# ML estimates for real and hypothetical materials (not simulated directly)

ZnIn2TiO6 (Pmmn) | ML-r²SCAN | hole effective mass: 2.48 mₑ
MgLuY3O7 (Pnma, orthorhombic) | ML-r2SCAN+rVV10, averaged at 300 K | mean hole effective mass mh*: 1.98 mₑ
C13H15F3N2TeS (P2_1, monoclinic) | ML-r2SCAN+rVV10 | hole effective mass: 7.1 mₑ
Li9Sm3In2N8 (P-1) | ML-r²SCAN | hole effective mass: 1.41 mₑ
Zn2CaSrAs3 (C2/m, monoclinic) | ML-r²SCAN | hole effective mass: 0.43 mₑ
TlPtHfLi (F-43m, cubic) | ML-r2SCAN+rVV10 | hole effective mass: 0.52 mₑ
Ca2GeSe4 (Pnma) | ML-r2SCAN+rVV10 | hole effective mass: 1.43 mₑ
K2BiCO7N (P2_1/m, monoclinic) | ML-r²SCAN | hole effective mass: 7.0 mₑ
Be2SnGeP4 (P2221) | ML-r²SCAN | hole effective mass: 0.40 mₑ
GaGeSe (R-3m), carriers: both | ML-HSE06 with spin-orbit coupling where it matters, averaged at 300 K, over all directions | average effective mass of holes with the HSE06 hybrid functional: 0.242 mₑ
Sr2PtF8 (Pa-3, cubic) | ML-r²SCAN | hole effective mass: 15.6 mₑ
Se10H16ClVO4 (P2_1/m, monoclinic) | ML-r2SCAN+rVV10 | hole effective mass: 5.3 mₑ
Zn3K2GeP4 (P2_13, cubic) | ML-r2SCAN+rVV10 | hole effective mass: 0.63 mₑ
CdBiKCl6 (P-31c, trigonal) | ML-r2SCAN+rVV10 | hole effective mass: 14.4 mₑ
La3PO6 (Cmc2_1, orthorhombic) | ML-r2SCAN+rVV10 | hole effective mass: 2.94 mₑ
NaMg4(BO3)3 (Ama2) | ML-r²SCAN | hole effective mass: 6.0 mₑ